According to ML-r2SCAN meta-GGA, GeTa(PO₄)₃ (R3c, #161) has a highest electromechanical coupling constant K² (thickness mode) of 0.22 %.

At the ML-r2SCAN meta-GGA level, Mn₂MgSiS₄(011) (P1, #1) shows an estimated surface band gap of 1.09 eV.

At the ML-r²SCAN+rVV10 level, non-crystalline Al₂O₃–PbO (65.3 mol% Al₂O₃, 34.7 mol% PbO) (remark: a learned potential made the glass) shows a mean number of nearest neighbours around a cation of 4.57.

At the ML-r²SCAN shifted to the HSE06 gap level, Ra3NaTc2O8 (P1) shows a photovoltaic efficiency limit of a 0.5 μm film from direct optical transitions of 23.2 %.